# Output of a DFT surrogate for possibly hypothetical materials (not calculations)

ML-HSE06 gives Cu2F2NiS2Sn [P63/mmc] an estimated VBM–CBM gap of 1.01 eV. ML-r2SCAN+rVV10 predicts that K(110)/V-terminated VB2(0001) (remark: this method failed a lab check) has a work of separation W_sep of 1.17 J m-2. ML-r²SCAN predicts that Zn2Si3O8 [P4332] has an isotope-pure κ_ph at T = 300 K, averaged over directions (BTE, r2SCAN) of 12.7 W/m·K. ML-HSE06 predicts that Cu2In4SSe12Sn7 [Pmmm] has an estimated VBM–CBM gap of 0.00 eV. ML-r2SCAN+rVV10 gives MgAg(100) (Pm-3m) deposited on NbRu(110) (P4/mmm) (remark: this method failed a lab check) a work of separation W_sep of 2.90 J m-2. ML-HSE06 predicts that GeK10MgS26Sr8Y8 [P2/m] has an estimated VBM–CBM gap of 1.47 eV. ML-r2SCAN+rVV10 gives I41/amd CaCrO4(100) on I-42d CdSiAs2(110) (remark: this method failed a lab check) a work of separation W_sep of 0.69 J m-2. ML-r²SCAN predicts that the CoMgN (1 0 0) surface [Pnma] has a specific surface energy of 1.37 J m-2. ML-r2SCAN+rVV10 predicts that NiAl(110)/TaSi2(10−11) (remark: this method failed a lab check) has a work of separation W_sep of 2.99 J m-2. ML-r²SCAN predicts that the FeInV (1 1 0) surface [F-43m] has a specific surface energy of 1.42 J m-2. ML-r2SCAN+rVV10 gives the La5Si3 (10-10) surface [P63/mcm] a specific surface energy of 1.04 J m-2. ML-r2SCAN+U gives Ba3CoMgO6 [C2/c] a K_0 of 101 GPa. ML-r²SCAN predicts that O6RhSr2Ta [Fm-3m] has a K_0 of 193 GPa. ML-r²SCAN gives amorphous 45.6Al2O3–29.8Ta2O5–24.6SiO2 (mol%) (remark: a learned potential made the glass) a low-frequency dielectric constant of 10.0. ML-r²SCAN gives Au8CaPt4 [I4/mmm] an E_f of -0.22 eV per atom. ML-r²SCAN gives the (001) surface of Mg2RuO3 [Immm] (from the bulk band edges) an E_vac − E_VBM of 3.11 eV. ML-r²SCAN predicts that Y6P3TeS2 [C2/m] has a K_0 of 86 GPa. ML-r2SCAN+rVV10 gives monolayer WSSe (Se side down) on NiTe2 a W_ad (unrelaxed) of 0.30 J m-2. ML-r2SCAN with HSE06 band edges gives an Au3In/In2AsP(110) Schottky contact (remark: this method failed a lab check) an electron Schottky barrier of 0.11 eV. an ML model of a dielectric-dependent hybrid+SOC predicts that a β-(Al0.75In0.25)2O3/β-Al0.75In0.5Ga0.75O3 heterostructure, coherently strained to (010)-oriented β-Ga2O3 (remark: this method failed a lab check) has a valence band step from the second layer to the first layer of -0.27 eV. an ML model of the study of a defect (r2SCAN+rVV10, against HSE06's band edges, with one trapped carrier's self-interaction removed) predicts that the Na_Cd defect in Cd4SSe3 [Pmn21] (remark: further charges may be stable) has a formation energy of the defect with the Fermi level at mid-gap, under growth conditions that favour it of 0.68 eV. ML-r2SCAN+D3 predicts that a-Ga22Ge11Se67 (remark: a learned potential made the glass) has an E_form of -0.36 eV per atom. ML-r2SCAN+rVV10 gives Si(110) (Fd-3m) deposited on NbN(10-10) (P-6m2) (remark: this method failed a lab check) a work of separation W_sep of 2.00 J m-2. ML-r2SCAN+rVV10 gives Pd(111) on NbC(001) (rock salt structure) (remark: this method failed a lab check) a work of separation W_sep of 3.15 J m-2.